formula  theory  remark  formation energy [eV/atom]
a-P₀.₄₅Fe₀.₃₁B₀.₂₄  ML-DFT (r2SCAN)  a learned potential made the glass  -0.08